Estimates, from a fitted model

For each compound: ML-estimated band gap [electronvolts]; ML-estimated melting point [K]; ML-estimated static dielectric constant; ML-estimated shear modulus μ [GPa]; ML-estimated formation enthalpy [eV/atom]
Ge2.98Si0.02Bi3O10.5 3.38, 1204, 19.4, 36, -1.6
Pd0.1Pb0.9Br2 [#62] 2.49, 678, 23.7, 7.3, -0.9
SrBF5 10.86, 780, 6.9, 22, -3.7
Na3O4P 6.14, 1372, 6.7, 29, -2.5
SrCaS4Sn 2.59, 1390, 10.6, 20, -1.6
BAs0.87Sb0.13 1.67, 1824, 9.9, 120, -0.13
Ta2Cu3Te8 0.67, 1115, 13.3, 16, -0.31
Eu0.3Sm0.7Co2BiO6 1.12, 1568, 29.7, 74, -1.9